Approximate values: calculated results with some random noise added.

Approximate HSE06 metastable Ec − ε(3+/2+) for C on N's site next to Sc on Ga's site in wurtzite GaN (P63mc): about 2.4 eV.
Approximate HSE06 puts the metastable Ec − ε(2+/+) for Sn on Ga's site next to a vacancy of Zn in InGaZnO4 (P2/m, an ordered alloy) (remark: the host may rearrange around Sn_Ga–v_Zn(+2); a lower state of Sn_Ga–v_Zn(+2) may be missing) at 1.9 eV.
Using approximate HSE06, we find that the metastable Ec − ε(2+/+) for Te on the As site next to O on the As site (Te_As–O_As) in zinc-blende gallium monoarsenide (No. 216) is 0.70 eV.
In the case of an interstitial H atom next to Ga on the Si site (H_i–Ga_Si) in zinc-blende Si0.5Ge0.5 (long-range-ordered alloy), the metastable Ec − ε(-/2-) from approximate HSE06 is 0.15 eV.
Turning to a sulfur divacancy (Vac_S–Vac_S) in cubic zinc(II) sulfide, the approximate HSE06 metastable Ec − ε(3+/2+) amounts to about 2.76 eV.
When As on the Si site next to As on the Si site (As_Si–As_Si) in alpha-quartz silicon(IV) oxide (remark: the host may rearrange around As_Si–As_Si(0)) is treated with approximate HSE06, the metastable donor ionization energy (+/0) is 4.83 eV.
Using approximate HSE06, we find that the metastable donor ionization energy (+/0) for O on the N site next to Ge on the Al site (O_N–Ge_Al) in wurtzite aluminium nitride is 2.76 eV.
Using approximate HSE06, we find that the metastable Ec − ε(2+/+) for S on the O site next to Al on the Hf site (S_O–Al_Hf) in monoclinic hafnium dioxide (No. 14) (remark: a level of Al_Hf–S_O may be missing) is about 4.0 eV.
Result for interstitial H next to interstitial H in HfSiO4 (I41/amd), approximate HSE06 level, metastable Ec − ε(0/-): -0.09 eV.
The approximate HSE06 value of the metastable donor ionization energy (+/0) for Ta on the Zr site next to N on the O site (Ta_Zr–N_O) in m-zirconium oxide is 3.8 eV.
Evaluating the metastable Ec − ε(2+/+) for Sn on the In site next to S on the P site (Sn_In–S_P) in zinc-blende indium monophosphide (No. 216) with approximate HSE06 gives 0.2 eV.
The approximate HSE06 metastable Ec − ε(0/-) for a zirconium–oxygen divacancy (Vac_Zr–Vac_O) in zirconium(IV) silicate (ZrSiO4) (No. 141) is 4.8 eV.
Approximate HSE06 puts the metastable Ec − ε(2+/+) for O on the N site next to O on the N site (O_N–O_N) in disilicon dinitride oxide (Si2N2O) (No. 36) at 3.04 eV.
The table lists the approximate HSE06 metastable donor ionization energy (+/0) for an interstitial H atom next to P on the Si site (H_i–P_Si) in zinc-blende Si0.5Ge0.5 (long-range-ordered alloy) as about 1.10 eV.
The metastable Ec − ε(0/-) for an interstitial F atom next to S on the O site (F_i–S_O) in monoclinic hafnium dioxide (No. 14) (remark: S_O–F_i can rearrange into a lower defect), according to approximate HSE06, is 3.27 eV.
